Surrogate-model predictions (not first-principles results).

When Ag(001) on LiF(110) (rock salt structure) is calculated with ML-r2SCAN+rVV10 with HSE06 band edges, the electron barrier height is 5.96 eV. When Ba2NpPaCo2O10 (space group C2/c) is calculated with ML-r2SCAN, the effective mass of electrons is 13.7 m₀. When IrZn2Sb (1 0 0) (space group P21) is calculated with ML-RPBE, the RPBE adsorption energy of O is 0.81 eV. When P-3m1 Pr2O3(0001) on Pnma LaYO3(110) is calculated with ML-r2SCAN+rVV10 with HSE06 band edges (remark: 4f levels left out), the valence band discontinuity ΔE_v (positive if higher in Pr2O3) is -0.04 eV. When Co6Ni2Ir10Rh3 (space group P4mm) is calculated with ML-r2SCAN, the heat of formation is 0.02 eV atom⁻¹. When CoSnPd8PtRh (space group I-4m2) is calculated with ML-r2SCAN, the bare plasma frequency ω_pl is 3.93 eV. We ran ML-r2SCAN on amorphous Ta25.73Zr1.46Lu1.17Si0.88O70.76 (remark: a learned potential made the glass) and found that its ε_s is 18.1. When GdY2O4Cl (space group P4/mmm) is calculated with ML-r2SCAN and PBEsol, the low-frequency dielectric constant is 16.3. When the (01-18) surface of Ba4MgTiNb2O12 (space group R-3m) is calculated with ML-r2SCAN, the surface energy per unit area is 1.10 J m-2. When ScMo3Ru (space group I4/mmm) is calculated with ML-r2SCAN, the G is 92 GPa. We ran ML-r2SCAN on Nb2GaCuSi (space group P3) and found that its compression modulus is 182 GPa. When migration of the phosphorus vacancy in VP3O9 (space group Cc) (ion charge: 2, path: the easiest) is calculated with ML-HSE06 on a learned potential's paths, the migration barrier is 2.04 eV. We ran ML-HSE06 + SOC on the In0.375Al0.25Ga0.375Sb/InAs interface on a (001) GaSb substrate (remark: this method failed a lab check) and found that its conduction band discontinuity ΔE_c (positive if higher in InAs) is -1.06 eV. When Cu on S's site in GaS (space group R-3m) (in the growth that favours it most) is calculated with ML-r2SCAN+rVV10 with HSE06 band edges (remark: further charges may be stable), the formation energy with the Fermi level at midgap is 2.05 eV. When the a-Be0.6Mg0.4O0.73N0.18/GaP insulator-semiconductor interface is calculated with ML-r2SCAN with hybrid band edges (remark: a learned potential made the glass; this method failed a lab check), the conduction band discontinuity ΔE_c (positive if higher in Be0.6Mg0.4O0.73N0.18) is 1.61 eV. We ran an ML model of the study of adsorption in HSE06+D4 (starting from r2SCAN's structures) on Re4Si7 (0 1 0) (space group Cm) and found that its ΔE_ads of O (HSE06-D4) is -0.86 eV. When Zr5Te4(100) on top of YTaO4(001) is calculated with ML-r2SCAN+rVV10 with HSE06 band edges (remark: this method failed a lab check), the electron barrier height is 0.74 eV. When La2GeN (space group P63/mmc) is calculated with ML-r2SCAN, the heat of formation is -1.07 eV atom⁻¹. We ran ML-r2SCAN on Ti2Sn3GeO12 (space group C2/m) and found that its heat of formation is -2.32 eV atom⁻¹. When Ca8Rh2Zn (space group Cmc21) is calculated with ML-r2SCAN, the heat of formation is -0.22 eV atom⁻¹. When a neutral nitrogen vacancy (V_N) in delafossite-type CuNbN2 (N-rich) is calculated with ML-r2SCAN, the ΔE_f is 1.49 eV. We ran ML-PBEsol on Mn3Al2 (space group Pnma) and found that its intrinsic resistivity at 300 K is 127 μΩ·cm. We ran ML-r2SCAN with hybrid band edges on the a-InO0.6N0.6/4H-SiC insulator-semiconductor interface (remark: a learned potential made the glass; this method failed a lab check) and found that its conduction band discontinuity ΔE_c (positive if higher in In1O0.6N0.6) is -1.85 eV. When a neutral tungsten vacancy (V_W) in AlWO4 (space group P-421m) (W-rich) is calculated with ML-r2SCAN+U, the ΔE_f is 5.25 eV.